Properties predicted by machine learning for known or invented materials

crystal; symmetry; theory; r2SCAN gap with the coupling [eV]
Ba2Hf3Te8; C2/m; ML-r2SCAN + spin-orbit coupling; 0.69
Al4S7Sr; Pc, no. 7; ML-r2SCAN + spin-orbit coupling; 3.83
Ba8CS6; Fm-3m, no. 225; ML-r2SCAN + spin-orbit coupling; 0.57
C5H5PtN4; Pca21, no. 29; ML-r2SCAN + spin-orbit coupling; 1.67
Ba2HfOS3; Immm; ML-r2SCAN + spin-orbit coupling; 2.00
SnAs2; Pbam; ML-r2SCAN + spin-orbit coupling; 0.66
HgNa4Si2Te6; C2, no. 5; ML-r2SCAN + spin-orbit coupling; 1.69
Ac2La2CdSi3O13; P42nm; ML-r2SCAN + spin-orbit coupling; 4.05